crystal, symmetry, functional, result
orthorhombic SrGeSbN3, Cmce, ML-r2SCAN, me* along c 0.59 m0
tetragonal TlNa5O, P4/mmm, ML-r2SCAN, ρ_calc 3.59 g/cc
rhombohedral Ga3Tb, R-3m, ML-r2SCAN, bulk modulus 77 GPa
monoclinic SnInS3, C2/m, ML-HSE06, refractive index 2.91